Rough figures, taken from calculations and perturbed at random

Compound & Space group & Case & Theory & Remark & (+2/0) level relative to the valence band maximum [eV] \\
\hline
monoclinic HfO2 & P21/c & C on O's site next to In on Hf's site & approximate HSE06 hybrid DFT & the host may rearrange around C_O–In_Hf(+2) & 3.04 \\